Estimates for ideal, clean interfaces

Formula, Functional, Remark, Work of separation W_sep [J/m2]
Mn₂Au(103)/Cu₃Al(001), estimated r2SCAN+rVV10, -, 2.75
Bi₂O₂Se(112)/NdSF(001), estimated r2SCAN+rVV10, -, 0.5
R-3 NiTiO3(10-11) on P2/c MgWO4(010), estimated r2SCAN+rVV10, -, 0.95
Au(111)/RbPrSe₂(0001), estimated r2SCAN+rVV10, this method failed a lab check: work of separation, 0.47
Mo(110)/rhombohedral BaTiO₃(11-20), estimated r2SCAN+rVV10, this method failed a lab check: work of separation, 1.77
Cu(100)/Ga₂Se₃(010), estimated r2SCAN+rVV10, this method failed a lab check: work of separation, 1.37
Sn(110)/MoP₂(021), estimated r2SCAN+rVV10, -, 1.72
Pm-3m SmRh(111) on P-3m1 Li2CeP2(0001), estimated r2SCAN+rVV10, this method failed a lab check: work of separation, 1.77
RuAl(110)/YNiSb(110), estimated r2SCAN+rVV10, this method failed a lab check: work of separation, 2.8
P6/mmm VB2(10-11) on R-3m PtCoO2(11-20), estimated r2SCAN+rVV10, -, 2.53
Pm(0001)/trigonal SiO₂(10-10), estimated r2SCAN+rVV10, this method failed a lab check: work of separation, 3.11
HoRh(100)/GaGeTe(0001), estimated r2SCAN+rVV10, this method failed a lab check: work of separation, 1.56
Fm-3m LuS(100) on P63/mmc Nb2AlC(0001), estimated r2SCAN+rVV10, -, 2.59
AgMg(110)/Mo₂N(100) (anti-anatase type), estimated r2SCAN+rVV10, "this method has passed no lab check, and failed one on pairs that react", 2.19
HfH₂(112)/SiO₂(100) (I-42d), estimated r2SCAN+rVV10, this method failed a lab check: work of separation, 2.5
Mn₅Ge₃(10-10)/MoB₂(01-12), estimated r2SCAN+rVV10, -, 2.98
AcOCl(001)/InP(100), estimated r2SCAN+rVV10, -, 0.66
BaTiF₆(10-10)/rhombohedral Ga₂O₃(01-12), estimated r2SCAN+rVV10, -, 0.63
TiRu(110)/Cd(0001), estimated r2SCAN+rVV10, -, 2.36
Zr₅Ge₃(10-10)/ThP(100), estimated r2SCAN+rVV10, -, 2.52
CuInSe₂(110)/Rb₂O(111), estimated r2SCAN+rVV10, -, 0.44
body-centered cubic W(110)/InP(100), estimated r2SCAN+rVV10, this method failed a lab check: work of separation, 3.35
Zr₂N₂S(0001)/zinc-blende BN(110), estimated r2SCAN+rVV10, -, 1.19
Pt₂B(0001)/BaAg₂(011), estimated r2SCAN+rVV10, -, 2.3